Within ML-r²SCAN, the Ta(Fe) alloy at 500 K is found to have a grain boundary segregation free energy of -0.9 eV.
Within ML-r²SCAN, the Mo(C) alloy at 450 K is found to have a grain boundary segregation free energy of -2.3 eV.
Cr in Cu at 400 K was studied in ML-r²SCAN, where its grain boundary segregation free energy equals -0.3 eV.
Within ML-r²SCAN, the Au(Al) alloy at 600 K is found to have a grain boundary segregation free energy of -0.3 eV.
Within ML-r²SCAN, the Al(Na) alloy at 550 K is found to have a grain boundary segregation free energy of -0.8 eV.
Within ML-r²SCAN, the Pt(Sr) alloy at 450 K is found to have a grain boundary segregation free energy of -1.5 eV.
Within ML-r²SCAN, the Co(Ba) alloy at 600 K is found to have a grain boundary segregation free energy of -2.2 eV.
the Ti(Te) alloy at 400 K was studied in ML-r²SCAN, where its grain boundary segregation free energy equals -0.5 eV.
Within ML-r²SCAN, Sb in Cu at 750 K is found to have a grain boundary segregation free energy of -0.7 eV.
the Pd(Sb) alloy at 750 K was studied in ML-r²SCAN, where its grain boundary segregation free energy equals -0.3 eV.
Within ML-r²SCAN, the Ni(Br) alloy at 900 K is found to have a grain boundary segregation free energy of -1.2 eV.
the Cu(Be) alloy at 750 K was studied in ML-r²SCAN, where its grain boundary segregation free energy equals -0.4 eV.
Within ML-r²SCAN, the Ni(Ca) alloy at 400 K is found to have a grain boundary segregation free energy of -1.7 eV.
Within ML-r²SCAN, the W(Zn) alloy at 800 K is found to have a grain boundary segregation free energy of -0.9 eV.
the Ru(Pd) alloy at 700 K was studied in ML-r²SCAN, where its grain boundary segregation free energy equals -0.4 eV.
Within ML-r²SCAN, the W(Re) alloy at 600 K is found to have a grain boundary segregation free energy of -0.6 eV.
Within ML-r²SCAN, the Ni(P) alloy at 750 K is found to have a grain boundary segregation free energy of -1.0 eV.
Within ML-r²SCAN, the Co(Si) alloy at 750 K is found to have a grain boundary segregation free energy of -0.3 eV.
Within ML-r²SCAN, the Au(Ta) alloy at 750 K is found to have a grain boundary segregation free energy of -0.2 eV.
the Ir(N) alloy at 650 K was studied in ML-r²SCAN, where its grain boundary segregation free energy equals -1.2 eV.
the Ag(Mg) alloy at 650 K was studied in ML-r²SCAN, where its grain boundary segregation free energy equals -0.1 eV.
Te in Al at 900 K was studied in ML-r²SCAN, where its grain boundary segregation free energy equals -1.1 eV.
Within ML-r²SCAN, W in Al at 600 K is found to have a grain boundary segregation free energy of -0.4 eV.
Within ML-r²SCAN, the Mo(Sb) alloy at 450 K is found to have a grain boundary segregation free energy of -1.2 eV.
the Ru(Au) alloy at 650 K was studied in ML-r²SCAN, where its grain boundary segregation free energy equals -0.7 eV.
Within ML-r²SCAN, the Pt(Re) alloy at 700 K is found to have a grain boundary segregation free energy of 0.0 eV.
the Co(Cd) alloy at 900 K was studied in ML-r²SCAN, where its grain boundary segregation free energy equals -0.7 eV.
Within ML-r²SCAN, the Ru(Zr) alloy at 900 K is found to have a grain boundary segregation free energy of -0.6 eV.
Within ML-r²SCAN, the Ir(Fe) alloy at 900 K is found to have a grain boundary segregation free energy of -0.1 eV.
the W(Al) alloy at 450 K was studied in ML-r²SCAN, where its grain boundary segregation free energy equals -0.6 eV.
Within ML-r²SCAN, the Ir(Ba) alloy at 850 K is found to have a grain boundary segregation free energy of -2.6 eV.
Within ML-r²SCAN, the Cu(Br) alloy at 900 K is found to have a grain boundary segregation free energy of -1.1 eV.